Machine-learning estimates, not calculations

* SrMg2Bi2 (10-11) on a CsCuO (010) substrate: ML-r²SCAN+rVV10 interface separation energy 0.52 J/m^2
* Os (0001) on a ZnCl2 (110) substrate: ML-r²SCAN+rVV10 (remark: this method failed a lab check: work of separation) interface separation energy 0.83 J/m^2
* Ti3Se4 (10-10) on an Al (111) substrate: ML-r²SCAN+rVV10 interface separation energy 1.29 J/m^2
* ZrRu (100) on a BaZnF4 (010) substrate: ML-r²SCAN+rVV10 (remark: this method failed a lab check: work of separation) interface separation energy 1.41 J/m^2
* P4/nmm LaSF(001) on P42/mnm MgTa2O6(100): ML-r²SCAN+rVV10 interface separation energy 0.94 J/m^2
* Bi2GeO5 (100) on a PbTe (110) substrate: ML-r²SCAN+rVV10 interface separation energy 0.48 J/m^2
* cubic HfO2 (110) on a BeF2 (10-10) substrate: ML-r²SCAN+rVV10 interface separation energy 1.47 J/m^2
* PdHg (110) on a PrMg2 (110) substrate: ML-r²SCAN+rVV10 interface separation energy 2.41 J/m^2
* P6/mmm MgB2(10-11) on Im-3m Ta(110): ML-r²SCAN+rVV10 interface separation energy 3.97 J/m^2
* CoSn (0001) on a ZrSi (010) substrate: ML-r²SCAN+rVV10 interface separation energy 3.66 J/m^2
* W5Si3 (110) on a TiSi2 (010) [Cmcm] substrate: ML-r²SCAN+rVV10 interface separation energy 4.11 J/m^2
* Fm-3m HfN(100) on R-3m KTbS2(10-11): ML-r²SCAN+rVV10 (remark: this method failed a lab check: work of separation) interface separation energy 0.93 J/m^2